These calculated values have been blurred a little, so none is exact.

For the relative energy when substituting for Ge in the first Si0.5Ge0.5 atomic layer (main interface site = 0) for Se substituting for Ge or Si at the interface between Si0.5Ge0.5 and the Ge(001) substrate (at a coverage of 1.55 × 10¹⁴ atoms cm⁻²) (remark: the alloy is an ordered stand-in), the approximate DFT (r2SCAN) value is about 0.04 eV.
As for Ge_i migration in bulk 2H-molybdenum disulphide (P6_3/mmc, q=0) (remark: r2SCAN's barrier changed by -0.16 eV from the smaller supercell to the larger, so it may not be converged in the cell's size), the migration barrier in the (0 0 1) plane with approximate hybrid DFT (HSE06) comes out at 0.5 eV.
Within approximate DFT (r2SCAN), the per-defect segregation energy for a (20-21) grain boundary in Ru with O in hole 1 and H in hole 3 and Cl for its roomy atom comes to -1.41 eV.
As for C substituting for Si on the film side of the interface between Si and amorphous Ti0.50Si0.50 (sample 7, site 11, coordinated by 7 Ti and 2 Si), the ΔE_seg (bulk reference) with approximate r2SCAN (VASP, relaxed) comes out at about -0.44 eV.
At the approximate hybrid DFT (HSE06) level, the migration barrier in the (0 0 1) plane for N_i migration in bulk 2H-tungsten disulphide (P6_3/mmc, q=0, unpaired electrons: 1) is 2.9 eV.
Approximate hybrid DFT (HSE06) puts the energy of the highest saddle point for an impurity jump for the Sc–vacancy pair moving on the In sublattice in bixbyite indium(III) oxide (Ia-3, q=-3) at about 1.8 eV.
In approximate hybrid DFT (HSE06), the VBO (Al0.25Ga0.75N − GaN) associated with the Al0.25Ga0.75N/GaN(0001) interface is -0.3 eV.
In this work, the pairing energy ((Zn_In-H_i)^{1+} from Zn_In^{0} + H_i^{1+}, > 0 is attractive) for the (Zn_In–H_i) defect complex in c-indium(III) oxide at the approximate PBE0 level is 0.71 eV.
Here the ΔE_seg (bulk reference) for P_Si at the a-Ti0.62(Si,Ge)0.38/Si0.5Ge0.5 contact (sample 1, plane 2, site 1, neighbours: 2 Ge, 2 Si) is given by approximate HSE06 + SOC as -0.82 eV.
The table lists the approximate r2SCAN+rVV10 with HSE06 band edges VBO (MoSeS − Mo0.75W0.25Te2) for a MoxW1−xTe2 (x = 0.75)/MoSeS van der Waals heterostructure (remark: this method failed a lab check: barrier for holes) as about -1.33 eV.
For a system consisting of the a-Ti0.50Si0.50/Si contact with Si-site Sn in the film (wide sample #4, site #22, neighbors 8 × Ti, 2 × Si), the approximate r2SCAN (VASP, relaxed, k points: 3, spin orbit: False) ΔE_seg (bulk reference) is 0.75 eV.
Here the CBO (ThCl4 − AuBr) for the ThCl4 (001)/AuBr (001) heterojunction is given by approximate r2SCAN+rVV10 with HSE06 band edges as about 0.56 eV.
Within approximate DFT (r2SCAN), the pairing energy ((Al_Si-Va_O)^{3-} from Al_Si^{1-} + Va_O^{2-}, > 0 is attractive) for the (Al_Si–Va_O) defect complex in zircon-type hafnium orthosilicate comes to about -1.2 eV.
For the segregation energy from bulk AlAs of Bi in place of As at the interface of AlAs on GaAs(001) (1.56×10¹⁴ per cm²), approximate DFT (r2SCAN) yields -0.4 eV.
Density functional theory with approximate r2SCAN+rVV10 puts the work per unit area to separate the interface into two free surfaces for TaAs2 (10-1)/Mo2B (101) at 2.79 J m-2.
Modelling a BiOCl/PtTe2 van der Waals heterostructure (remark: unreliable, as it has next to no gap; this method failed a lab check: barrier for holes) with approximate r2SCAN+rVV10 with HSE06 band edges, one finds that the VBO (PtTe2 − BiOCl) is 3.37 eV.
Note that the approximate dielectric-dependent hybrid + SOC CBO (BaZrO3 − SrZrO3) for the SrZrO3/BaZrO3 heterojunction on LaInO3(001) (remark: this method failed a lab check: barrier for electrons) is -0.42 eV.
Checked the approximate HSE06 + SOC CBO (Si0.65625Ge0.34375 − Si) for the Si/Si1−xGex (x = 0.34375) heterojunction on Si0.65625Ge0.34375(001) and got 0.2 eV.
